Machine-learning estimates, not calculations

surrogate DFT-HSE06 gives a complex of the O vacancy and a W substitutional on Hf in o-hafnium oxide (No. 29) a binding energy Eb (positive means attraction) for Fermi level at the host's own trapped hole's level of -0.22 eV.
ML-estimated DFT-HSE06 predicts that a complex of a Ca substitutional on Ga and a C substitutional on N in wurtzite gallium nitride (No. 186) has a binding energy Eb (positive means attraction) for C_N× + Ca_Ga′ ⇌ (C_N-Ca_Ga)′ of 0.41 eV.